Estimated by a model fitted to DFT

According to ML-r2SCAN+rVV10, the RuAl(110)/Y2SiO5(001) interface (remark: this method failed a lab check: a work of adhesion's change between two substrates) has a work of separation of 1.1 J/m².

At the ML-r2SCAN+rVV10 level, rhombohedral CaCO3(0001) deposited on rhombohedral Ga2O3(0001) shows a work of separation of 1.2 J/m².

At the ML-r2SCAN+rVV10 level, R3m NiS(10-11) on P63mc MoN(11-20) shows a work of separation of 2.8 J/m².

According to ML-r2SCAN+rVV10, tetragonal NbPd3(112) deposited on chalcopyrite CaGeN2(100) (remark: this method failed a lab check: work of separation) has a work of separation of 3.1 J/m².

At the ML-r2SCAN+rVV10 level, monoclinic NbSb2(20-1) deposited on spinel MgSc2S4(100) (remark: this method failed a lab check: work of separation) shows a work of separation of 0.6 J/m².

At the ML-r2SCAN+rVV10 level, rhombohedral LaCuO2(01-12) deposited on trigonal Tm2O2S(0001) shows a work of separation of 1 J/m².

At the ML-r2SCAN+rVV10 level, P-3m1 Er2O2Se(01-11) on P-3m1 Tm2O2S(01-11) shows a work of separation of 1.6 J/m².

At the ML-r2SCAN+rVV10 level, C40 TaGe2(10-10) deposited on rhombohedral AlF3(10-14) (remark: this method failed a lab check: work of separation) shows a work of separation of 1.1 J/m².

According to ML-r2SCAN+rVV10, hexagonal TiB2(0001) deposited on hexagonal NiAs(10-11) has a work of separation of 4.7 J/m².

According to ML-r2SCAN+rVV10, fcc Ag(100) deposited on α-Pt2Si(112) has a work of separation of 2.4 J/m².

At the ML-r2SCAN+rVV10 level, I4/mmm Ca4P2O(001) on Pn-3m SiC2N4(100) shows a work of separation of 0.7 J/m².

At the ML-r2SCAN+rVV10 level, I4/mmm NbGa3(001) on Pn-3m Ag2O(100) (remark: this method failed a lab check: work of separation) shows a work of separation of 3 J/m².

According to ML-r2SCAN+rVV10, L12 NbIr3(111) deposited on cubic ScPd3(110) has a work of separation of 3.9 J/m².

According to ML-r2SCAN+rVV10, hexagonal AuSn(0001) deposited on cubic Rb2S(111) (remark: this method failed a lab check: work of separation) has a work of separation of 0.8 J/m².

According to ML-r2SCAN+rVV10, Pm-3m TbHg(100) on Pm-3m Ti3InN(100) has a work of separation of 2.7 J/m².

At the ML-r2SCAN+rVV10 level, the Re(0001)/Ca-terminated CaZrO3(010) interface (remark: this method failed a lab check: a work of adhesion's change between two substrates) shows a work of separation of 1.1 J/m².

According to ML-r2SCAN+rVV10, hexagonal Ni3N(10-11) deposited on hexagonal MoSe2(0001) (remark: this method failed a lab check: work of separation) has a work of separation of 1.5 J/m².

According to ML-r2SCAN+rVV10, orthorhombic SrNbO3(010) deposited on rock-salt LiF(100) (remark: this method failed a lab check: work of separation) has a work of separation of 1.3 J/m².

At the ML-r2SCAN+rVV10 level, P-62m Pd2Ge(10-10) on Cmcm ZrGe2(001) shows a work of separation of 2.6 J/m².

According to ML-r2SCAN+rVV10, hexagonal ScTe(10-13) deposited on rhombohedral RbYS2(0001) (remark: this method failed a lab check: work of separation) has a work of separation of 0.2 J/m².

At the ML-r2SCAN+rVV10 level, orthorhombic Sb2Se3(100) deposited on cubic InSb(110) shows a work of separation of 0.2 J/m².

According to ML-r2SCAN+rVV10, tetragonal Nb5Ge3(110) deposited on tetragonal Mo5Ge3(101) has a work of separation of 4 J/m².

According to ML-r2SCAN+rVV10, Fm-3m Rh2P(110) on P-43m Cu3TaS4(110) (remark: this method failed a lab check: work of separation) has a work of separation of 1.3 J/m².

According to ML-r2SCAN+rVV10, tetragonal Ta2Se(001) deposited on cubic CuI(110) (remark: this method failed a lab check: work of separation) has a work of separation of 0.3 J/m².